Surrogate-model predictions

CuBr (100) with a VNi3 (001) overlayer by ML-predicted r2SCAN+rVV10 (remark: this method failed a lab check: work of separation) → work of separation 2.08 J/m²
SrGa2Te4 (110) with a NiSb (0001) overlayer by ML-predicted r2SCAN+rVV10 (remark: this method failed a lab check: work of separation) → work of separation 1.82 J/m²
SiS2 (010) with a Zr5Ge3 (10-10) overlayer by ML-predicted r2SCAN+rVV10 (remark: this method failed a lab check: work of separation) → work of separation 1.65 J/m²
PdP2O6 (210) with a NiAl (110) overlayer by ML-predicted r2SCAN+rVV10 (remark: this method failed a lab check: work of separation) → work of separation 1.55 J/m²
TbMg (111) with a MnAl (001) overlayer by ML-predicted r2SCAN+rVV10 → work of separation 2.64 J/m²
Fm-3m PbS(100) on P213 FeSi(100) by ML-predicted r2SCAN+rVV10 → work of separation 1.91 J/m²
HoRh (110) with a Zr3Te (110) overlayer by ML-predicted r2SCAN+rVV10 → work of separation 3.13 J/m²
Al (001)–V-ended A15-type V3Si (001) interface by ML-predicted r2SCAN+rVV10 (remark: this method has passed no lab check, and failed one on pairs that react) → work of separation 3.6 J/m²
R-3m KErTe2(10-14) on Fm-3m CdF2(110) by ML-predicted r2SCAN+rVV10 → work of separation 0.95 J/m²
SiGe (110) with a ZrH2 (112) overlayer by ML-predicted r2SCAN+rVV10 (remark: this method failed a lab check: work of separation) → work of separation 2.31 J/m²
P-31c Ti6O(10-10) on Cmcm ZrSi(001) by ML-predicted r2SCAN+rVV10 → work of separation 3.47 J/m²
MgI2 (0001) with a TiC (100) overlayer by ML-predicted r2SCAN+rVV10 (remark: this method failed a lab check: work of separation) → work of separation 0.21 J/m²
In (110) with a NiAl (110) overlayer by ML-predicted r2SCAN+rVV10 → work of separation 1.7 J/m²
Pnma HfSi(210) on Pm-3m TmIn3(100) by ML-predicted r2SCAN+rVV10 → work of separation 2.05 J/m²
Ni3B (010) with a FeNi3 (110) overlayer by ML-predicted r2SCAN+rVV10 → work of separation 4.7 J/m²
Cmcm VB(010) on Pm-3m ErMg(110) by ML-predicted r2SCAN+rVV10 → work of separation 3.5 J/m²